At the ML-r2SCAN with HSE06 band edges level, Sn on Se's site in RhSbSe (P213) (in the growth that favours it most) (remark: further charges may be stable) shows a formation energy (charge 0, Fermi level at VBM) of 1.63 eV.

At the ML-r2SCAN+rVV10 with HSE06 band edges level, Pb on Bi's site in BiCuO2 (P21/m) (in the growth that favours it most) (remark: further charges may be stable) shows a formation energy (charge 0, Fermi level at VBM) of 1.08 eV.

According to ML-r2SCAN+rVV10 with HSE06 band edges, a sulfur-on-tellurium antisite defect in Zn4TeSeS2 (I-42m) (in the growth environment that most promotes this defect) (remark: further charges may be stable) has a formation energy (charge 0, Fermi level at VBM) of -0.01 eV.

According to ML-r2SCAN with HSE06 band edges, a strontium-on-neptunium antisite defect in SrNpO3 (Imma) (in the growth environment that most promotes this defect) (remark: further charges may be stable) has a formation energy (charge 0, Fermi level at VBM) of 3.35 eV.

At the ML-r2SCAN with HSE06 band edges level, a molybdenum-on-sulfur substitution in PbOS (P2_13) (in the growth environment that most promotes this defect) (remark: further charges may be stable) shows a formation energy (charge 0, Fermi level at VBM) of 4.82 eV.

At the ML-r2SCAN with HSE06 band edges level, a chlorine-on-oxygen substitution in LuPO4 (lutetium(III) phosphate) (I4_1/amd) (in the growth environment that most promotes this defect) (remark: further charges may be stable) shows a formation energy (charge 0, Fermi level at VBM) of 4.15 eV.

According to ML-r2SCAN+rVV10 with HSE06 band edges, Br on Te's site in ZrGeTe4 (Cmc21) (in the growth that favours it most) (remark: further charges may be stable) has a formation energy (charge 0, Fermi level at VBM) of 1.01 eV.

According to ML-r2SCAN with HSE06 band edges, a chlorine-on-sulfur substitution in RuPS (P2_1/c) (in the growth environment that most promotes this defect) (remark: further charges may be stable) has a formation energy (charge 0, Fermi level at VBM) of 1.80 eV.

According to ML-r2SCAN with HSE06 band edges, a nitrogen-on-oxygen substitution in Cu2InPrO4 (P-3m1) (in the growth environment that most promotes this defect) (remark: further charges may be stable) has a formation energy (charge 0, Fermi level at VBM) of 3.83 eV.

At the ML-r2SCAN+rVV10 with HSE06 band edges level, a barium-on-potassium substitution in K3BAs2 (C2/c) (in the growth environment that most promotes this defect) (remark: further charges may be stable) shows a formation energy (charge 0, Fermi level at VBM) of 1.39 eV.

According to ML-r2SCAN with HSE06 band edges, a strontium-on-silver substitution in AgNiSbS3 (P2_12_12_1) (in the growth environment that most promotes this defect) (remark: further charges may be stable) has a formation energy (charge 0, Fermi level at VBM) of 1.95 eV.

At the ML-r2SCAN with HSE06 band edges level, Mg on Ga's site in Ga3AlN4 (P-43m) (in the growth that favours it most) (remark: further charges may be stable) shows a formation energy (charge 0, Fermi level at VBM) of 2.12 eV.

At the ML-r2SCAN with HSE06 band edges level, F on S's site in Al4C2SeS (I-4) (in the growth that favours it most) (remark: further charges may be stable) shows a formation energy (charge 0, Fermi level at VBM) of 2.12 eV.

At the ML-r2SCAN+rVV10 with HSE06 band edges level, a tellurium-on-antimony substitution in Sb2S3 (diantimony trisulfide) (P-1) (in the growth environment that most promotes this defect) (remark: further charges may be stable) shows a formation energy (charge 0, Fermi level at VBM) of 1.11 eV.

At the ML-r2SCAN with HSE06 band edges level, interstitial H in SrAgOF (P4/nmm) (in the growth that favours it most) (remark: further charges may be stable) shows a formation energy (charge 0, Fermi level at VBM) of 2.09 eV.

At the ML-r2SCAN with HSE06 band edges level, Sr on Bi's site in Hf2RuPdBi2 (I-42d) (in the growth that favours it most) (remark: further charges may be stable) shows a formation energy (charge 0, Fermi level at VBM) of 3.20 eV.

At the ML-r2SCAN with HSE06 band edges level, an iron-on-gallium substitution in Ga8SbAs7 (F-43m) (in the growth environment that most promotes this defect) (remark: further charges may be stable) shows a formation energy (charge 0, Fermi level at VBM) of 1.20 eV.

According to ML-r2SCAN+rVV10 with HSE06 band edges, a niobium-on-zirconium substitution in Zr2SeS3 (C2/m) (in the growth environment that most promotes this defect) (remark: further charges may be stable) has a formation energy (charge 0, Fermi level at VBM) of 0.72 eV.

According to ML-r2SCAN+rVV10 with HSE06 band edges, a tellurium vacancy in Ag2SiTeSe2 (Imm2) (in the growth environment that most promotes this defect) (remark: further charges may be stable) has a formation energy (charge 0, Fermi level at VBM) of 1.30 eV.

At the ML-r2SCAN with HSE06 band edges level, a zinc-on-potassium antisite defect in KZnAlF6 (P-31c) (in the growth environment that most promotes this defect) (remark: further charges may be stable) shows a formation energy (charge 0, Fermi level at VBM) of 2.85 eV.

According to ML-r2SCAN with HSE06 band edges, Al on Si's site in Mg2SnSiP4 (I-4) (in the growth that favours it most) (remark: further charges may be stable) has a formation energy (charge 0, Fermi level at VBM) of 1.47 eV.

At the ML-r2SCAN with HSE06 band edges level, a lithium-on-cadmium substitution in CdSiP2 (cadmium silicon diphosphide) (I-42d) (in the growth environment that most promotes this defect) (remark: further charges may be stable) shows a formation energy (charge 0, Fermi level at VBM) of 1.20 eV.

At the ML-r2SCAN with HSE06 band edges level, In on Sn's site in Ta2FePtSn2 (I-42d) (in the growth that favours it most) (remark: further charges may be stable) shows a formation energy (charge 0, Fermi level at VBM) of 1.25 eV.

At the ML-r2SCAN+rVV10 with HSE06 band edges level, O on Se's site in Nb2SiSe3 (P-1) (in the growth that favours it most) (remark: further charges may be stable) shows a formation energy (charge 0, Fermi level at VBM) of 1.74 eV.

At the ML-r2SCAN+rVV10 with HSE06 band edges level, a gallium-on-tellurium antisite defect in Ga4TeSe3 (P3m1) (in the growth environment that most promotes this defect) (remark: further charges may be stable) shows a formation energy (charge 0, Fermi level at VBM) of 1.25 eV.

At the ML-r2SCAN with HSE06 band edges level, Ga on In's site in Ga7InP8 (F-43m) (in the growth that favours it most) (remark: further charges may be stable) shows a formation energy (charge 0, Fermi level at VBM) of -0.09 eV.

According to ML-r2SCAN with HSE06 band edges, a silicon interstitial in Si64C (Cmm2) (in the growth environment that most promotes this defect) (remark: further charges may be stable) has a formation energy (charge 0, Fermi level at VBM) of 2.88 eV.

According to ML-r2SCAN with HSE06 band edges, Se on P's site in IrSbP (P21/c) (in the growth that favours it most) (remark: further charges may be stable) has a formation energy (charge 0, Fermi level at VBM) of 1.14 eV.

At the ML-r2SCAN with HSE06 band edges level, an interstitial hydrogen atom in B (elemental boron) (Cmcm) (in the growth environment that most promotes this defect) (remark: further charges may be stable) shows a formation energy (charge 0, Fermi level at VBM) of 2.90 eV.

According to ML-r2SCAN with HSE06 band edges, a carbon-on-nitrogen substitution in YSc2N3 (P-3m1) (in the growth environment that most promotes this defect) (remark: further charges may be stable) has a formation energy (charge 0, Fermi level at VBM) of 1.16 eV.

At the ML-r2SCAN with HSE06 band edges level, a titanium-on-thorium antisite defect in ThTiO4 (P2/c) (in the growth environment that most promotes this defect) (remark: further charges may be stable) shows a formation energy (charge 0, Fermi level at VBM) of 1.86 eV.

According to ML-r2SCAN with HSE06 band edges, a strontium-on-germanium substitution in Ge3Si13 (P1) (in the growth environment that most promotes this defect) (remark: further charges may be stable) has a formation energy (charge 0, Fermi level at VBM) of 3.85 eV.